Predictions of a model fitted to DFT (not calculations):

formula  symmetry  case  functional  remark  result
LaRhS3  Pnma  Rh interstitial (Rh(i))  ML-hybrid DFT (HSE06)  further charges may be stable  ε(−1/0) − Ev 1.01 eV
Ni(111) on top of TiSi2(010) (C54 structure)  -  -  ML-r2SCAN+rVV10  this method failed a lab check  W_sep 4.13 J/m^2
CaTi3Cu2SiNi3 (0001) surface  R-3m  -  ML-DFT (r2SCAN)  -  vacuum work function 2.47 eV
Pd2SmTe  Fm-3m  -  ML-DFT (r2SCAN)  -  Drude plasma energy ħΩ_p 4.27 eV
Mn5N2Al (0 0 1) surface  I4/mmm  -  ML-DFT (r2SCAN)  -  vacuum work function 3.82 eV
AlCo2Sc  Fm-3m  -  ML-DFT (r2SCAN)  -  E_form -0.40 eV atom⁻¹
glassy Zn0.77Sn0.16Al0.07O1.2  -  -  ML-r2SCAN+rVV10  a learned potential made the glass  Young's modulus E 103 GPa
glassy aluminum hafnium oxynitride (Hf/(Al+Hf) = 0.47, N/(N+O) = 0.51)  -  -  ML-r2SCAN+rVV10  a learned potential made the glass  energy of formation from the elements -2.42 eV atom⁻¹